Neural-network predictions (not first-principles results)

ML-DFT (r2SCAN) run on gold (Au) (P6₃/mmc, #194), single aluminum impurity atom finished: solution energy relative to the elemental solute = -0.83 eV
ML-r2SCAN+rVV10 with HSE06 band edges run on Mo(110)/MgAl₂O₄(001) interface finished: ΦBn = 2.84 eV